# Predictions of a model fitted to DFT for possibly hypothetical materials (not first-principles results)

Within ML-DFT-r2SCAN, Rb2Sn(NbO4)2 (space group Fmmm) is found to have a m_h of 4.8 m₀.

Within ML-r²SCAN+U, CaMnCrO4 (space group Pc) is found to have a m_h of 4.4 m₀.

LiAlB4C4 (space group I2_13) was studied in ML-DFT-r2SCAN, where its m_h equals 0.83 m₀.

Sr8BiSb3Se2 (space group C2) was studied in ML-DFT-r2SCAN, where its m_h equals 0.69 m₀.

TlCdCl2F (space group I4/mcm) was studied in ML-DFT-r2SCAN, where its m_h equals 1.37 m₀.

Within ML-r²SCAN+rVV10, YBiCl6 (space group C2) is found to have a m_h of 2.93 m₀.

SrCa3S4 (space group P4/mmm) was studied in ML-HSE06 with spin-orbit coupling where it matters, averaged at 300 K, over all directions, where its average hole effective mass (HSE06) equals 0.82 m₀.

LiAl2O4H (space group R-3m) was studied in ML-DFT-r2SCAN, where its m_h equals 2.50 m₀.

Within ML-DFT-r2SCAN, K2Mg5SnH8Os2 (space group Cmcm) is found to have a m_h of 2.69 m₀.

Within ML-DFT-r2SCAN, Cd2GeO4 (space group C222) is found to have a m_h of 2.54 m₀.

LiGeO2F (space group Pnma) was studied in ML-r²SCAN+rVV10, averaged at 300 K, where its average effective mass of holes equals 2.37 m₀.

Ge3Te2S (space group P-1) was studied in ML-r²SCAN+rVV10, where its m_h equals 0.246 m₀.

Within ML-DFT-r2SCAN, Hg2SnSiP4 (space group I-4) is found to have a m_h of 0.41 m₀.

Within ML-DFT-r2SCAN, CuMgF6 (space group P312) is found to have a m_h of 10.7 m₀.

La2Ti3O9 (space group P-3c1) was studied in ML-DFT-r2SCAN, where its m_h equals 2.07 m₀.

Ni3HfO5 (space group P2_1/c) was studied in ML-r²SCAN+U, where its m_h equals 3.5 m₀.

Within ML-r²SCAN+rVV10, Ce(HPO3)2 (space group P-3m1) is found to have a m_h of 2.28 m₀.

Within ML-r²SCAN+rVV10, KDySe2 (space group R-3m) is found to have a m_h of 0.69 m₀.

Within ML-DFT-r2SCAN, CsLiMgH4 (space group P6_3) is found to have a m_h of 2.28 m₀.

Within ML-r²SCAN, averaged at 300 K, over all directions, Gd3SiO5N (space group Cmc2_1) is found to have an average effective mass of holes of 3.22 m₀.

K2MgSnS4 (space group I-4) was studied in ML-r²SCAN+rVV10, where its m_h equals 1.69 m₀.

Within ML-DFT-r2SCAN, K3TlP2 (space group Ibam) is found to have a m_h of 2.10 m₀.

Within ML-DFT-r2SCAN, magnesium ditantalate (MgTa2O6) (space group P-1) is found to have a m_h of 3.04 m₀.

InCrF6 (space group R-3) was studied in ML-DFT-r2SCAN, where its m_h equals 13.0 m₀.

TlCrWO6 (space group P312) was studied in ML-r²SCAN+U, where its m_h equals 5.5 m₀.

Li2TiSb2S6 (space group C2/m) was studied in ML-DFT-r2SCAN, where its m_h equals 0.284 m₀.

Within ML-r²SCAN+U, MgW2O2(BO3) (space group Pbam) is found to have a m_h of 4.0 m₀.

Within ML-r²SCAN+rVV10, LiSrIrH6 (space group I-42d) is found to have a m_h of 12.1 m₀.

Within ML-r²SCAN+rVV10, RbPrSi3Hg7Se15 (space group Cmcm) is found to have a m_h of 1.45 m₀.

Cs2Y2SeS3 (space group P3m1) was studied in ML-r²SCAN+rVV10, where its m_h equals 1.05 m₀.

Ca3RhO6 (space group R-3) was studied in ML-DFT-r2SCAN, where its m_h equals 5.9 m₀.

Within ML-r²SCAN+rVV10, NbClF8 (space group Pcca) is found to have a m_h of 27.3 m₀.